Ba16Cu6I4O23 in P212121, interstitial H; ML-HSE (remark: further charges may be stable); transition level above valence band (+1/0): 1.5 eV
La₃ScO₆ in Cmc2₁, v_Sc; ML-r2SCAN with HSE06 band edges (remark: further charges may be stable); transition level above valence band (+1/0): 1.3 eV
ScVO₂(SeO₃)₂ in P2₁/c, S_O; ML-r2SCAN with HSE06 band edges (remark: further charges may be stable); transition level above valence band (+1/0): 1.5 eV
CaZrN₂ in I-42d, v_N; ML-r2SCAN with HSE06 band edges (remark: further charges may be stable); transition level above valence band (+1/0): 2.7 eV
Mg₄P₆N₁₂O in I-43m, Nᵢ; ML-r2SCAN with HSE06 band edges (remark: further charges may be stable); transition level above valence band (+1/0): 1.6 eV
Cu2HfTe3 in C2/m, Nb on Hf's site; ML-r2SCAN with HSE06 band edges (remark: further charges may be stable); transition level above valence band (+1/0): 0.1 eV
Ca₃ZrO₅ in I4/mcm, Caᵢ; ML-r2SCAN with HSE06 band edges (remark: further charges may be stable); transition level above valence band (+1/0): 4.1 eV
InGaAs₂ in P-4m2, Hᵢ; ML-DD-RSH-CAM (remark: further charges may be stable); transition level above valence band (+1/0): 0.8 eV